Estimates, from a fitted model

For each compound: ML-estimated energy of formation [eV per atom]; ML-estimated hardness [GPa]; ML-estimated volume per atom [Å³]
Rb0.38Cs0.62PbI3 -1.05, 0.445, 44.8
PrNbO4 (praseodymium orthoniobate) [#141] -3.37, 5.5, 14.19
PrTaSCl6 -1.91, 1.39, 25.9
NaP3 -0.25, 2.48, 23.3
Gd3.3CoMg1.7 -0.17, 1.98, 26.2
V2MnSi [P63/mmc] -0.45, 11.3, 12.63
TmO2 -3.43, 8.4, 12.07
NiIn2Li6K2Cl16 -1.77, 1.08, 22.8
W0.84Mo0.16B2 -0.34, 21.6, 8.80
Rh4NbK3 0.01, 2.43, 24.1
CuRb2Br4 -1.41, 0.76, 33.8
TeBr2 (tellurium(II) bromide) [#164] -0.31, 0.76, 33.7
YLa2Br9 -2.30, 0.80, 30.8
Br3H2K -1.01, 0.247, 25.9
Ba3N2 (tribarium dinitride) -0.67, 2.31, 27.6
PtCa2S4 -1.46, 2.92, 21.8
Dy2Ce2Se2O13 -2.64, 6.1, 13.46
InCl3 (indium trichloride) [#12] -1.41, 0.66, 26.6
Ni9P8 -0.49, 7.5, 12.63
AlI2 -0.71, 0.70, 40.5
Cd24La5 -0.27, 1.62, 24.1
Ti6Er6Ba3GeO22 -3.50, 9.0, 12.82
BaB4 -0.39, 22.5, 12.52
K3IO2 -1.56, 1.07, 26.5